Estimated by a model fitted to DFT

{"formula": "orthorhombic lanthanum lutetium oxide (100) grown on rhombohedral cesium germanium iodide (11-20)", "xc": "surrogate r2SCAN+rVV10", "ideal work of separation [J m⁻²]": 0.45}
{"formula": "P63/mmc Ti(10-11) on P2/c YTaO4(010)", "xc": "surrogate r2SCAN+rVV10", "remark": "this method failed a lab check: work of separation", "ideal work of separation [J m⁻²]": 2}
{"formula": "tetragonal trinickel phosphide (110) grown on cubic Ti3AlC(100)", "xc": "surrogate r2SCAN+rVV10", "ideal work of separation [J m⁻²]": 3.84}
{"formula": "titanium disilicide (010) [Cmcm] grown on hexagonal magnesium(10-10)", "xc": "surrogate r2SCAN+rVV10", "ideal work of separation [J m⁻²]": 1.9}
{"formula": "Fm-3m Rh(110) on Fd-3m Si(110)", "xc": "surrogate r2SCAN+rVV10", "remark": "this method failed a lab check: work of separation", "ideal work of separation [J m⁻²]": 5.44}
{"formula": "cubic NdZn(110) grown on tetragonal trinickel phosphide (100)", "xc": "surrogate r2SCAN+rVV10", "ideal work of separation [J m⁻²]": 3.05}
{"formula": "cubic palladium(111) grown on cubic lead fluoride (111)", "xc": "surrogate r2SCAN+rVV10", "remark": "this method failed a lab check: work of separation", "ideal work of separation [J m⁻²]": 0.8}
{"formula": "orthorhombic Ti2Se(010) grown on tetragonal Nb4O5(201)", "xc": "surrogate r2SCAN+rVV10", "ideal work of separation [J m⁻²]": 2.51}
{"formula": "I4/m Ti5Se4(100) on P-3m1 Sm2O2S(0001)", "xc": "surrogate r2SCAN+rVV10", "remark": "this method failed a lab check: work of separation", "ideal work of separation [J m⁻²]": 0.78}
{"formula": "cubic neodymium monoselenide (100) grown on cubic scandium trialuminide (100)", "xc": "surrogate r2SCAN+rVV10", "ideal work of separation [J m⁻²]": 1.93}
{"formula": "cubic V3Sb(110) grown on orthorhombic Ti2Se(100)", "xc": "surrogate r2SCAN+rVV10", "ideal work of separation [J m⁻²]": 4.34}
{"formula": "hexagonal tantalum diboride (10-12) grown on orthorhombic dinickel germanide (001)", "xc": "surrogate r2SCAN+rVV10", "ideal work of separation [J m⁻²]": 4.32}
{"formula": "tetragonal copper indium diselenide (101) grown on orthorhombic lead(II) oxide (100)", "xc": "surrogate r2SCAN+rVV10", "ideal work of separation [J m⁻²]": 0.29}
{"formula": "tetragonal NbIr(110) grown on orthorhombic barium bromide (001)", "xc": "surrogate r2SCAN+rVV10", "remark": "this method failed a lab check: work of separation", "ideal work of separation [J m⁻²]": 0.84}
{"formula": "monoclinic SrBi2O4(100) grown on tetragonal CdZnTe2(001) [zincblende (100)]", "xc": "surrogate r2SCAN+rVV10", "ideal work of separation [J m⁻²]": 0.42}
{"formula": "lead(001)/FeB-structured titanium monoboride (101) interface", "xc": "surrogate r2SCAN+rVV10", "remark": "this method has passed no lab check, and failed one on pairs that react", "ideal work of separation [J m⁻²]": 1.82}
{"formula": "Ta(110) on TiSi2(111) (C54 structure)", "xc": "surrogate r2SCAN+rVV10", "remark": "this method has passed no lab check, and failed one on pairs that react", "ideal work of separation [J m⁻²]": 4.04}
{"formula": "cubic VIr3(110) grown on monoclinic tin niobate (100)", "xc": "surrogate r2SCAN+rVV10", "remark": "this method failed a lab check: work of separation", "ideal work of separation [J m⁻²]": 1.74}
{"formula": "barium(110)/alumina(01−12) (corundum type) interface", "xc": "surrogate r2SCAN+rVV10", "remark": "this method failed a lab check: a work of adhesion's change between two substrates", "ideal work of separation [J m⁻²]": 0.94}
{"formula": "C2/c LuNbO4(010) on P63/mmc Li3As(0001)", "xc": "surrogate r2SCAN+rVV10", "ideal work of separation [J m⁻²]": 0.66}
{"formula": "Pn-3m Ag2O(110) on I-42d AgAlTe2(101)", "xc": "surrogate r2SCAN+rVV10", "ideal work of separation [J m⁻²]": 1.16}
{"formula": "Pnma Ni2Ge(001) on I-42d SiO2(100)", "xc": "surrogate r2SCAN+rVV10", "remark": "this method failed a lab check: work of separation", "ideal work of separation [J m⁻²]": 2.19}
{"formula": "hexagonal LiPd(10-10) grown on cubic zinc gallate (100)", "xc": "surrogate r2SCAN+rVV10", "remark": "this method failed a lab check: work of separation", "ideal work of separation [J m⁻²]": 2.33}
{"formula": "cubic copper(100) grown on tetragonal CoPt(001)", "xc": "surrogate r2SCAN+rVV10", "ideal work of separation [J m⁻²]": 3.58}